Output of a DFT surrogate for possibly hypothetical materials (not first-principles results).

At the ML-r2SCAN+rVV10 level, rhombohedral Ba3Y2Tl6Cd3S12 in R3m, #160 shows a dE_g/dP of -67 meV/GPa.

At the ML-r2SCAN+rVV10 level, monoclinic Ba4Hf3O8(O2)2 in C2/m, #12 shows a dE_g/dP of 3 meV/GPa.

According to ML-r2SCAN+U, monoclinic AgLaCoWO6 in P2_1, #4 has a dE_g/dP of -25 meV/GPa.

According to ML-DFT (r2SCAN), orthorhombic Y3BiOF10 in P2_12_12_1, #19 has a dE_g/dP of 18 meV/GPa.

At the ML-r2SCAN+rVV10 level, monoclinic CsErCl4 in P2/c, #13 (remark: 4f levels left out) shows a dE_g/dP of -104 meV/GPa.

At the ML-DFT (r2SCAN) level, rhombohedral scandium trifluoride in R-3c, #167 shows a dE_g/dP of 54 meV/GPa.

At the ML-DFT (r2SCAN) level, trigonal SrBe2N2 in P-3m1, #164 shows a dE_g/dP of 4 meV/GPa.

According to ML-DFT (r2SCAN), monoclinic KCuPtS3 in C2/m, #12 has a dE_g/dP of -6 meV/GPa.

At the ML-r2SCAN+rVV10 level, C5H5BrCuAs3O2 in P21/c shows a dE_g/dP of -23 meV/GPa.

According to ML-r2SCAN+U, monoclinic SrNbMnSbO6 in Pc, #7 has a dE_g/dP of -55 meV/GPa.

According to ML-r2SCAN+U+rVV10, triclinic S14H30CoAs2O16 in P-1, #2 has a dE_g/dP of -33 meV/GPa.

At the ML-DFT (r2SCAN) level, monoclinic MgGe(AsO4)2 in C2/m, #12 shows a dE_g/dP of 31 meV/GPa.

According to ML-r2SCAN+rVV10, orthorhombic MgCdTe2 in Pmn2_1, #31 has a dE_g/dP of 89 meV/GPa.

At the ML-DFT (r2SCAN) level, monoclinic PdMoO4 in P2/c, #13 shows a dE_g/dP of -12 meV/GPa.

According to ML-r2SCAN+rVV10, C11H12N2OSe in P-1 has a dE_g/dP of -106 meV/GPa.

At the ML-DFT (r2SCAN) level, triclinic Ag2ZrSe3 in P1, #1 shows a dE_g/dP of -48 meV/GPa.